Surrogate-model predictions

crystal & symmetry & case & theory & remark & result \\
\hline
zinc-blende GaP & - & +1 state of interstitial Sn & ML-predicted r2SCAN & - & migration enthalpy 1.11 eV \\
4H-SiC & - & Sc on Si's site next to Sn on Si's site & estimated HSE06 & - & binding energy of the 0 complex -0.05 eV \\
anatase (TiO2) & - & S atom occupying an O site paired with a vacancy on the Ti site & estimated HSE06 & shallow levels aren't counted & transition level above valence band (+2/0) 2.34 eV \\
CaF2 & - & Zr interstitial in charge state +4, fluorite-type & surrogate HSE06 & - & migration energy 2.87 eV \\
HfO2 & - & -1 state of the I_O-V_O pair, polar orthorhombic & surrogate HSE06 & - & energy barrier for diffusion (excluding formation) 3.46 eV \\
SiGe & - & interstitial P atoms in charge state 0, ordered zinc-blende & surrogate HSE06 & - & rate-limiting migration barrier 0.71 eV \\
zinc-blende AlAs & F-43m & complex of one Mg atom in place of a host Al atom and Mg at a site normally held by Al at nearest-neighbour separation & ML-HSE06 & - & stabilization energy of the pair in Mg_Al(-1) + Mg_Al(-1) → Mg_Al–Mg_Al(-2) -0.37 eV \\
periclase (MgO) & - & Cl on the O site beside Al at a Mg site & ML-estimated HSE06 & - & binding energy (positive if they attract) (Fermi level at mid-gap) -0.37 eV \\
InP & F-43m & +4 state of mobile interstitial C, zinc-blende & estimated HSE06 & - & long-range migration barrier 1.76 eV \\
diamond cubic Si & - & Cd on the Si site paired with In substituting for Si & ML-predicted HSE06 & - & binding energy (positive if they attract) (Fermi level at the valence band's top) 1.39 eV \\
α-quartz SiO2 & - & single Sr atom replacing Si and one Te atom in place of a host O atom side by side & ML-HSE06 & - & reaction energy gain for Sr_Si(0) + Te_O(+1) → Sr_Si–Te_O(+1) 5.4 eV \\
wurtzite GaN & - & nearest-neighbour configuration of an interstitial K atom and Ba on the Ga sublattice & ML-estimated HSE06 & shallow levels aren't counted & ε(+1/0) above the valence band maximum 0.66 eV \\
diamond-cubic Ge & - & Te in place of one Ge atom next to an extra, interstitial Li atom & ML-HSE06 & - & complex binding energy, Te_Ge(+2) + Li_i(+1) → Te_Ge–Li_i(+3) -0.56 eV \\
bixbyite In2O3 & - & Zn_In-V_In pair & ML-predicted HSE06 & shallow levels aren't counted & thermodynamic +2/+1 level above the valence band 0.48 eV \\
β-Si3N4 & - & 1NN complex of one P atom in place of a host Si atom with P substituting for N & ML-HSE06 & - & fixed-charge binding energy for P_N(+2) + P_Si(+1) → P_N–P_Si(+3) -0.42 eV \\
A-La2O3 & - & C_O-V_O pair & ML-HSE06 & - & binding energy for all-neutral constituents 2.36 eV \\
hafnon (HfSiO4) & - & C on Hf's site next to Ta on Hf's site & ML-HSE06 & shallow levels aren't counted & ε(+2/+1) referenced to the valence band edge 0.37 eV \\
rutile GeO2 & - & complex of Fe substituting for Ge and a H interstitial & estimated HSE06 & - & binding energy when E_F lies at the conduction band's bottom 0.64 eV \\
InGaZnO4 & P2/m & vacancy left by a missing Zn atom directly beside the As-on-Zn substitution, an ordered alloy & estimated HSE06 & shallow levels aren't counted & thermodynamic charge transition level (0/-1) from the valence band 2.61 eV \\
wurtzite AlN & P63mc & nearest-neighbor pair of Y replacing an Al atom and P in place of one N atom & estimated HSE06 & - & binding energy of the pair in charge state +2 0.57 eV \\
bulk 2H-WS2 & - & O_S-Cr_i pair & ML-estimated HSE06 & shallow levels aren't counted & ε(+2/+1) above the valence band maximum 0.6 eV \\
wurtzite ZnO & P63mc & Li on Zn's site next to interstitial vanadium (V, which isn't a vacancy) & ML-HSE06 & shallow levels aren't counted & transition level ε(+/0) measured from the VBM 2.46 eV \\
beta-Ga2O3 & - & interstitial O atom with the Y-on-Ga substitution as its nearest neighbour & ML-predicted HSE06 & - & complex binding energy for total charge +1 0.37 eV \\
YOF & R-3m & Zr migration by the interstitial mechanism, rhombohedral, charge +1 & surrogate r2SCAN & - & rate-limiting migration barrier 1.9 eV \\